Estimated by a model fitted to DFT

Within surrogate r²SCAN+rVV10, Fm-3m Ni(111) on P42/mnm CoGa3(111) is found to have an interface separation energy of 3.31 J m-2.
Within surrogate r²SCAN+rVV10, PdGa (100) grown on Cs2P3 (001) (remark: this method failed a lab check: work of separation) is found to have an interface separation energy of 0.39 J m-2.
Within surrogate r²SCAN+rVV10, P63/mmc Os(0001) on Aea2 Si2CN4(100) (remark: this method failed a lab check: work of separation) is found to have an interface separation energy of 2.21 J m-2.
Within surrogate r²SCAN+rVV10, BP (111)B grown on MgBr2 (0001) is found to have an interface separation energy of 0.22 J m-2.
Within surrogate r²SCAN+rVV10, the Hf-terminated SrHfO3 (010)/Ir (001) interface (remark: this method failed a lab check: a work of adhesion's change between two substrates) is found to have a work of interfacial separation per unit area of 1.8 J m-2.
Fm-3m Rh2P(100) on Pnma MgB4(001) was studied in surrogate r²SCAN+rVV10 (remark: this method failed a lab check: work of separation), where its interface separation energy equals 4.67 J m-2.
Within surrogate r²SCAN+rVV10, P63/mmc Mg(0001) on I4/mmm KAgO(101) (remark: this method failed a lab check: work of separation) is found to have an interface separation energy of 0.8 J m-2.
P-62m TaN(10-10) on Pm-3m Ti3AlN(111) was studied in surrogate r²SCAN+rVV10, where its interface separation energy equals 6.04 J m-2.
Within surrogate r²SCAN+rVV10, the polar orthorhombic hafnia-structured HfO2 (210)/AgMg (110) interface (remark: this method failed a lab check: a work of adhesion's change between two substrates) is found to have a work of interfacial separation per unit area of 1.32 J m-2.
Ta2GaC (0001) grown on TiSb2 (112) was studied in surrogate r²SCAN+rVV10, where its interface separation energy equals 3.67 J m-2.
Bi4Se3 (0001) grown on Ti5Te4 (110) was studied in surrogate r²SCAN+rVV10, where its interface separation energy equals 0.45 J m-2.
Within surrogate r²SCAN+rVV10, Im-3m Cr(110) on Cmme Pb2OClF(001) (remark: this method failed a lab check: work of separation) is found to have an interface separation energy of 1.3 J m-2.
Ba2Nb5O9 (001) grown on HfRu (100) was studied in surrogate r²SCAN+rVV10, where its interface separation energy equals 2.44 J m-2.
CuBSe2 (101) grown on orthorhombic perovskite BaTiO3 (010) was studied in surrogate r²SCAN+rVV10, where its interface separation energy equals 0.93 J m-2.
Fm-3m Co2FeAl(110) on F-43m InSb(110) was studied in surrogate r²SCAN+rVV10 (remark: this method failed a lab check: work of separation), where its interface separation energy equals 1.82 J m-2.
SiTe2 (0001) grown on AgScO2 (01-12) was studied in surrogate r²SCAN+rVV10 (remark: this method failed a lab check: work of separation), where its interface separation energy equals 0.41 J m-2.
Within surrogate r²SCAN+rVV10, CdTe (110) grown on CaF2 (110) is found to have an interface separation energy of 0.28 J m-2.
PtGe (001) grown on bixbyite-type Pr2O3 (100) was studied in surrogate r²SCAN+rVV10 (remark: this method failed a lab check: work of separation), where its interface separation energy equals 1.27 J m-2.
CuSe2 (010) grown on Ni2B (110) was studied in surrogate r²SCAN+rVV10, where its interface separation energy equals 2.43 J m-2.
Within surrogate r²SCAN+rVV10, Tb (10-11) grown on Ta2C (0001) is found to have an interface separation energy of 3.21 J m-2.
F-43m LiZnP(110) on Pnma SrGd2O4(001) was studied in surrogate r²SCAN+rVV10, where its interface separation energy equals 0.74 J m-2.
LaB6 (111) grown on TiB2 (0001) was studied in surrogate r²SCAN+rVV10, where its interface separation energy equals 4.08 J m-2.
Sc3InN (100) grown on SmSF (001) was studied in surrogate r²SCAN+rVV10 (remark: this method failed a lab check: work of separation), where its interface separation energy equals 1.91 J m-2.
Co2AlSi2 (0001) grown on K2PtCl6 (110) was studied in surrogate r²SCAN+rVV10 (remark: this method failed a lab check: work of separation), where its interface separation energy equals 0.4 J m-2.